Output of a DFT surrogate for possibly hypothetical materials (not simulated directly)

According to ML-DFT (r2SCAN), ZrCuGeHf [P4/nmm] has an electrical resistivity at 300 K of 36.1 μΩ-cm.
At the ML-DFT-PBEsol level, Sr2Cu9Au [Pmmm] shows an electrical resistivity at 300 K of 7.9 μΩ-cm.